Formula	Space group	Case	Functional	Remark	Result
Fm-3m Pt(100) on Cc Cu2GeS3(010)	-	-	ML-r²SCAN+rVV10 with HSE06 band edges	this method failed a lab check	φBn 0.36 eV
Ba8Y3Mg4Cu6	P6mm	Cu and Y on each other's sites, charge: 0	ML-r²SCAN	-	defect formation energy E_form of a closely spaced antisite pair 1.30 eV
Li₄Ta₃V₂InO₁₆	R3, no. 146	-	ML-r²SCAN+rVV10	-	ΔHf -2.71 eV per atom
Ge₂₉As₄₀Se₃₁ glass (at.%)	-	-	ML-r²SCAN	a learned potential made the glass	dielectric constant κ (static) 14.9
Sr₈Te₅S₂	Pmm2, no. 25	-	ML-GW (G₀W₀@r²SCAN)	-	predicted band-gap energy 1.20 eV
Zr₆InC	R-3, no. 148	-	ML-r²SCAN, quasi-harmonic to first order	-	average linear CTE at room temperature (r2SCAN) 7.0 ×10⁻⁶ K⁻¹
Ga₃AlP₄	P-43m, no. 215	Ga on the Al site, optimal growth conditions for forming the defect	ML-r²SCAN+rVV10 with HSE06 band edges	further charges may be stable	ΔHf (EF = E_VBM + Eg/2) -0.04 eV
SrLa₂O₄	R-3m, no. 166	(10-14) facet	ML-r²SCAN+U	-	surface formation energy 0.73 J/m²
Pt with Sr in solid solution (750 K)	-	-	ML-r²SCAN	-	GB segregation free energy -1.47 eV
In₀.₃₇₅Ga₀.₆₂₅P–AlSb heterointerface on a (001) GaAs substrate	-	-	ML-HSE06+SOC	this method failed a lab check	conduction-band edge of AlSb above that of In₀.₃₇₅Ga₀.₆₂₅P -0.21 eV
MgHgS₂	P-4m2, no. 115	-	ML-r²SCAN	-	electronic part of the relative permittivity (εel) 5.61
Zn₂Si₂SbAs₃	C2, no. 5	Zn-site Li	ML-HSE	further charges may be stable	E(0/-) - E_VBM 0.02 eV